Machine-learning estimates, not calculations

When Mo on the In site paired with a vanadium interstitial in bixbyite In$_{2}$O$_{3}$ is calculated with surrogate HSE06 (remark: shallow levels aren't counted), the charge-state transition level (4+/3+) referenced to the VBM is 1.56 eV.

We ran surrogate HSE06 on a vacancy–Na defect pair (V$_{Hf}$–Na$_{i}$) in o-HfO$_{2}$ (space group Pca2$_{1}$) and found that its binding energy of the complex (positive = bound) for (V$_{Hf}$–Na$_{i}$)′′′ formed from V$_{Hf}$′′′′ + Na$_{i}^{•}$ is 2.86 eV.

We ran ML-estimated HSE06 on a Ge–Zn defect pair (Ge$_{Y}$–Zn$_{Y}$) in cubic Y$_{2}$O$_{3}$ (space group Ia$\bar{3}$) and found that its binding energy of the complex (positive = bound) for (Ge$_{Y}$–Zn$_{Y}$)$^{•}$ formed from Ge$_{Y}^{•}$ + Zn$_{Y}^{×}$ is 0.7 eV.

When a C–F defect pair (C$_{La}$–F$_{i}$) in rhombohedral LaAlO$_{3}$ is calculated with surrogate HSE06, the binding energy of the complex (positive = bound) for (C$_{La}$–F$_{i}$)′′′′′′ formed from C$_{La}$′′′′′ + F$_{i}$′ is -0.02 eV.

We ran ML-HSE06 on a C–Na defect pair (C$_{i}$–Na$_{i}$) in quartz (SiO$_{2}$) (space group P3$_{2}$21) and found that its binding energy of the complex (positive = bound) for neutral defects is 3.77 eV.

We ran ML-predicted r2SCAN on Ni migration by the interstitial mechanism in Si (space group Fd-3m) (diamond-cubic, charge +2) and found that its migration barrier is 0.65 eV.

We ran estimated HSE06 on Si on O's site next to interstitial Li in beta-Ga2O3 (space group C2/m) (remark: shallow levels aren't counted) and found that its charge-state transition level (3+/1+) referenced to the VBM is 2.12 eV.

When a C–Zn defect pair (C$_{Sn}$–Zn$_{Sn}$) in rutile SnO$_{2}$ is calculated with ML-HSE06 (remark: shallow levels aren't counted), the charge-state transition level (0/1-) referenced to the VBM is 1.23 eV.